Machine-learning estimates, not calculations

ML-estimated r2SCAN+rVV10 run on monoclinic Nb2Se (001)/tetragonal TiSb2 (101) finished: work of separation = 1.2 J/m²
ML-estimated r2SCAN+rVV10 run on hcp Lu (0001)/cubic MgPd (111) finished: work of separation = 3.4 J/m²
ML-estimated r2SCAN+rVV10 run on hexagonal WN (10-12)/trigonal Sc2C (10-10) finished: work of separation = 4.8 J/m²
ML-estimated r2SCAN+rVV10 run on tetragonal Sn (110)/hexagonal Zr (0001) finished: work of separation = 2.8 J/m²
ML-estimated r2SCAN+rVV10 run on marcasite-type CuSe2 (010)/β-TeO3 (01-12) (remark: this method failed a lab check: work of separation) finished: work of separation = 1.2 J/m²
ML-estimated r2SCAN+rVV10 run on P63/mmc CuScO2(11-20) on P21/m ZrSe3(001) finished: work of separation = 0.5 J/m²
ML-estimated r2SCAN+rVV10 run on cubic Laves phase HfMo2 (100)/kesterite Cu2ZnSnS4 (100) (remark: this method failed a lab check: work of separation) finished: work of separation = 3.9 J/m²
ML-estimated r2SCAN+rVV10 run on hexagonal NbAu2 (10-10)/C49 ZrSi2 (021) finished: work of separation = 3.6 J/m²
ML-estimated r2SCAN+rVV10 run on CuPd (110) deposited on Nb2C (0001) (remark: this method has passed no lab check, and failed one on pairs that react) finished: work of separation = 4.7 J/m²
ML-estimated r2SCAN+rVV10 run on cubic VH2 (111)/cubic CaSe (100) (remark: this method failed a lab check: work of separation) finished: work of separation = 0.5 J/m²
ML-estimated r2SCAN+rVV10 run on R-3 MgTiO3(01-12) on Pnma TlAgTe(100) finished: work of separation = 0.5 J/m²
ML-estimated r2SCAN+rVV10 run on I-42d ZnSnP2(101) on P3121 BaZnO2(01-12) finished: work of separation = 1.4 J/m²
ML-estimated r2SCAN+rVV10 run on cubic V3Sb (110)/cubic SrTe (100) (remark: this method failed a lab check: work of separation) finished: work of separation = 1.3 J/m²
ML-estimated r2SCAN+rVV10 run on Tl (0001) deposited on corundum-structured In2O3 (11−20) (remark: this method failed a lab check: a work of adhesion's change between two substrates) finished: work of separation = 0.8 J/m²
ML-estimated r2SCAN+rVV10 run on tetragonal TiAl (101)/tetragonal Co2B (101) finished: work of separation = 4.8 J/m²
ML-estimated r2SCAN+rVV10 run on cubic Laves phase YNi2 (110)/half-Heusler TaRuSb (110) (remark: this method failed a lab check: work of separation) finished: work of separation = 3.5 J/m²
ML-estimated r2SCAN+rVV10 run on tetragonal Sn (100)/tetragonal KInTe2 (110) (remark: this method failed a lab check: work of separation) finished: work of separation = 0.5 J/m²
ML-estimated r2SCAN+rVV10 run on WC-type ZrTe (11-20)/cubic TiIr3 (110) finished: work of separation = 3.5 J/m²
ML-estimated r2SCAN+rVV10 run on Pd (001) deposited on α-silicon nitride-structured Si3N4 (10−10) (remark: this method failed its lab check) finished: work of separation = 2.6 J/m²
ML-estimated r2SCAN+rVV10 run on orthorhombic Pd2B (101)/rhombohedral LiPb (01-12) finished: work of separation = 1.9 J/m²
ML-estimated r2SCAN+rVV10 run on orthorhombic Al4CO4 (110)/trigonal CaI2 (0001) finished: work of separation = 0.2 J/m²
ML-estimated r2SCAN+rVV10 run on CaFe2O4-type SrY2O4 (001)/cubic Li3Sb (100) finished: work of separation = 1.2 J/m²
ML-estimated r2SCAN+rVV10 run on cubic AcH2 (111)/cubic HfO2 (111) (remark: this method failed a lab check: work of separation) finished: work of separation = 1 J/m²
ML-estimated r2SCAN+rVV10 run on Li (110) deposited on TaC (110) (remark: this method has passed no lab check, and failed one on pairs that react) finished: work of separation = 2.9 J/m²
ML-estimated r2SCAN+rVV10 run on hexagonal Ni3N (11-21)/β′-TaRu (101) finished: work of separation = 4.8 J/m²
ML-estimated r2SCAN+rVV10 run on orthorhombic BaPbO3 (121)/rock-salt NiO (100) finished: work of separation = 1.2 J/m²
ML-estimated r2SCAN+rVV10 run on P-31m CdAs2O6(10-10) on I4/mmm Sr4As2O(001) finished: work of separation = 1.5 J/m²
ML-estimated r2SCAN+rVV10 run on orthorhombic Ta3N5 (001)/cubic InAs (110) finished: work of separation = 0.7 J/m²
ML-estimated r2SCAN+rVV10 run on tetragonal TlInSe2 (100)/monoclinic Zn3Mo2O9 (001) finished: work of separation = 0.9 J/m²
ML-estimated r2SCAN+rVV10 run on cubic Laves phase YPt2 (111)/hexagonal ZrNi3 (0001) finished: work of separation = 3.9 J/m²
ML-estimated r2SCAN+rVV10 run on Al3Sc (111) deposited on Sr2TiO4 (001) (remark: this method failed a lab check: a work of adhesion's change between two substrates) finished: work of separation = 1 J/m²
ML-estimated r2SCAN+rVV10 run on orthorhombic CoGe2 (201)/cubic Laves phase HfMo2 (110) finished: work of separation = 4.1 J/m²